Cs6RbBiAs2 [Pc] by ML-r2SCAN+rVV10 → electron effective mass 0.3 m0
AuNaO$_2$ [Cmcm, No. 63] by ML-r2SCAN → electron effective mass 1.0 m0
BeMgO$_2$ [P$\bar{4}$m2, No. 115] by ML-r2SCAN+rVV10 → electron effective mass 0.4 m0
SrYSi4N7 [P63mc] by ML-r2SCAN+rVV10 → electron effective mass 0.5 m0
Y$_2$Sr$_9$O$_{12}$ [Cmmm, No. 65] by ML-r2SCAN+rVV10 → electron effective mass 0.6 m0
BaMg$_2$O$_{10}$As$_2$ [P2$_1$/c, No. 14] by ML-r2SCAN+U → electron effective mass 11 m0
AgCo$_2$Zr$_4$CeP$_4$O$_{22}$ [P2$_1$/c, No. 14] by ML-r2SCAN+U → electron effective mass 24 m0
LiGe$_3$SbTe$_5$ [Cm, No. 8] by ML-r2SCAN → electron effective mass 0.21 m0
NiGa$_2$Sb$_3$P$_6$O$_{27}$ [P$\bar{1}$, No. 2] by ML-r2SCAN+U → electron effective mass 8 m0
SrNb$_2$O$_{11}$P$_2$ [C2/c, No. 15] by ML-r2SCAN → electron effective mass 2.2 m0
Gd$_3$SbO$_7$ [Pnma, No. 62] by ML-r2SCAN → electron effective mass 0.6 m0
Zn$_3$NBr$_2$F [Pm, No. 6] by ML-r2SCAN+rVV10 → electron effective mass 0.3 m0
NiTiTeO6 [C2, monoclinic] by ML-r2SCAN → electron effective mass 1.4 m0
BaGeSO6 [P-31c] by ML-r2SCAN → electron effective mass 0.6 m0
Ba5Ga4Po4Se7 [Imm2] by ML-r2SCAN+rVV10 → electron effective mass 0.22 m0
UGaSr$_2$O$_6$ [P2$_1$/c, No. 14] by ML-r2SCAN+U → electron effective mass 3 m0